Estimated by a model fitted to DFT

{"formula": "θ-Al2O3", "case": "La on Al's site next to Zn on Al's site", "xc": "ML-estimated HSE06", "binding energy (positive if they attract) (between neutral defects) [eV]": 0.55}
{"formula": "HfO2", "case": "Se_O–V_O pair carrying total charge 0, monoclinic", "xc": "surrogate r2SCAN", "migration enthalpy [eV]": 3.16}
{"formula": "3C-SiC", "sg": "F-43m", "case": "S in place of one C atom beside F replacing a C atom", "xc": "ML-estimated HSE06", "defect-pair binding energy for F_C(+1) + S_C(+2) → F_C–S_C(+3) [eV]": 0.03}